A fitted model's guesses for possibly hypothetical materials (not calculations)

amorphous Si80B14K6 oxide by ML-DFT (r2SCAN) (remark: a learned potential made the glass) => static dielectric constant 4.12